# Values estimated by a neural network for real and hypothetical materials

## interface between W₅Si₃ and β-Ga₂O₃(2̄01)
ML-r2SCAN meta-GGA results
interface energy E_int: 0.64 J/m2

## interface between TiIr₃ and N-terminated diamond(001)
ML-r2SCAN meta-GGA results
interface energy E_int: 3.40 J/m2

## interface between Co₂P and BeTe(110)
ML-r2SCAN meta-GGA results
interface energy E_int: 1.45 J/m2

## interface between ErSb and AlN(101̄0)
ML-r2SCAN meta-GGA results
interface energy E_int: 1.77 J/m2